Estimates for ideal, clean interfaces

[surrogate r2SCAN+rVV10] CuAu(101) on N-ended TaN(0001) (tungsten carbide structure) (remark: this method has passed no lab check, and failed one on pairs that react): work of separation = 2.07 J/m^2
[surrogate r2SCAN+rVV10] WC(10-10)/Pt2Si(100): work of separation = 3.45 J/m^2
[surrogate r2SCAN+rVV10] ScAs(100)/TlInS2(0001) (remark: this method failed a lab check: work of separation): work of separation = 0.36 J/m^2
[surrogate r2SCAN+rVV10] BaNbO3(110)/NbAs(001): work of separation = 2.53 J/m^2
[surrogate r2SCAN+rVV10] TbHg(110)/ferroelectric orthorhombic ZrO2(210) (remark: this method failed a lab check: work of separation): work of separation = 1.92 J/m^2
[surrogate r2SCAN+rVV10] Nb5Se4(100)/LaSb(100): work of separation = 0.37 J/m^2
[surrogate r2SCAN+rVV10] LaS(100)/Mo5Si3(101): work of separation = 1.9 J/m^2
[surrogate r2SCAN+rVV10] YSe(100)/AlSb(100) (remark: this method failed a lab check: work of separation): work of separation = 1.15 J/m^2
[surrogate r2SCAN+rVV10] Cr2AlC(10-10)/Ar(100) (remark: this method failed a lab check: work of separation): work of separation = 0.18 J/m^2
[surrogate r2SCAN+rVV10] SrF2(111)/tetragonal ZrO2(101): work of separation = 0.98 J/m^2
[surrogate r2SCAN+rVV10] ThRh3(111)/Ho2O2Se(0001) (remark: this method failed a lab check: work of separation): work of separation = 1.6 J/m^2
[surrogate r2SCAN+rVV10] NbRh3(100)/InGaP2(001) [zincblende (100)] (remark: this method failed a lab check: work of separation): work of separation = 3.91 J/m^2
[surrogate r2SCAN+rVV10] cubic CdS(110)/ZnIn2Te4(001): work of separation = 0.48 J/m^2
[surrogate r2SCAN+rVV10] Sb2Te(0001)/BaCu2Se2(101) (remark: this method failed a lab check: work of separation): work of separation = 0.45 J/m^2
[surrogate r2SCAN+rVV10] TbZn(110)/Ge2ON2(110) (remark: this method failed a lab check: work of separation): work of separation = 2.97 J/m^2
[surrogate r2SCAN+rVV10] Fm-3m CoSi2(111) on Fm-3m TaC(100): work of separation = 2.31 J/m^2
[surrogate r2SCAN+rVV10] KBr(110)/RuSi(110): work of separation = 0.63 J/m^2
[surrogate r2SCAN+rVV10] MgTe(11-20)/BiAlO3(11-20): work of separation = 0.99 J/m^2
[surrogate r2SCAN+rVV10] Pmc21 InGaN2(010) [wurtzite (10-10)] on R-3m YOF(0001): work of separation = 0.69 J/m^2
[surrogate r2SCAN+rVV10] Cu3Au(111)/Ag3Sn(100): work of separation = 2.15 J/m^2
[surrogate r2SCAN+rVV10] TiH2(112)/IrGe4(10-11): work of separation = 1.73 J/m^2
[surrogate r2SCAN+rVV10] Pb(111)/ZrH2(101): work of separation = 1.44 J/m^2
[surrogate r2SCAN+rVV10] BaNbO3(111)/YZn(100): work of separation = 2 J/m^2
[surrogate r2SCAN+rVV10] Ba2ZnSb2(010)/FeAs2(010): work of separation = 0.62 J/m^2